Estimated by a model fitted to DFT

Crystal  Method  Remark  Work of separation [J/m²]
cubic YIr2(111)/cubic C(111) junction  ML-estimated r2SCAN+rVV10  this method failed a lab check: work of separation  4.28